ML estimates for known or invented materials

ML-r2SCAN+rVV10 run on TbZn (110)/TaSb (100) (Fm3̄m) (remark: this method failed a lab check) finished: W_sep = 2.05 J/m2
ML-r²SCAN run on Ni₂O₈TeTi(101̄) [P2/m, No. 10] finished: work function Φ = 6.88 eV
ML-r2SCAN with HSE06 band edges run on YSi contact to AlN (101̄0) (remark: this method failed a lab check) finished: electron Schottky barrier = 2.44 eV
ML-r2SCAN+rVV10 run on Ga (010)/zircon-type YVO₄ (100) interface (remark: this method failed a lab check) finished: W_sep = 0.63 J/m2
ML-r²SCAN run on Ta4ReHg12Mo3Ru4 [F-43m] finished: estimated band gap Eg = 0.00 eV
ML-r²SCAN run on MoFeRuZn [F-43m], (211) surface finished: surface formation energy = 2.50 J/m2
ML-r2SCAN+rVV10 run on Cu(111) on Ti-ended Ti2AlC(0001) (211 MAX structure) (remark: this method failed a lab check) finished: W_sep = 4.30 J/m2
ML-r²SCAN run on LaN₅Ti₄ [P3m1, No. 156] finished: shear modulus of elasticity = 139 GPa
ML-r²SCAN run on In₀.₃Zn₀.₂₉Ge₀.₂₄Sn₀.₁₇O₁.₅₆ glass (remark: a learned potential made the glass) finished: static relative permittivity εr = 13.4
ML-r²SCAN run on Au₄Hf₂Rh₅Sr₃ [P6̄2m, No. 189] finished: estimated band gap Eg = 0.00 eV
ML-r²SCAN run on AsCuS₃Sn₄ [P3̄m1, No. 164] finished: bulk modulus = 41.4 GPa
ML-r2SCAN+rVV10 with HSE06 band edges run on BAs (110)/ZnAl₂Te₄ (100) finished: valence band step from ZnAl₂Te₄ to BAs = 0.52 eV
an ML model of a dielectric-dependent hybrid with spin–orbit coupling run on La₀.₅Y₀.₅Al₀.₅Sc₀.₅O₃–LaSc₀.₇₅Al₀.₂₅O₃ heterointerface, pseudomorphic on BaSnO₃(001) (remark: this method failed a lab check) finished: conduction band step from La₀.₅Y₀.₅Al₀.₅Sc₀.₅O₃ to LaAl₀.₂₅Sc₀.₇₅O₃ = -0.01 eV
ML-r²SCAN run on Cd₃Hg₃Mg₆S₄Se₈ [P2₁/c, No. 14] (remark: without LO-TO splitting) finished: top zone-centre optical mode = 358 cm^-1
ML-r²SCAN run on Hf2Pa2Zn9GaN8 [P4/mmm], (112) surface finished: work function Φ = 3.44 eV
ML-r²SCAN run on Au₃Ba/a-ZrO₂ interface, with 4.5 interfacial O atoms per nm² (remark: a learned potential made the glass; this method failed a lab check) finished: WF_eff = 4.47 eV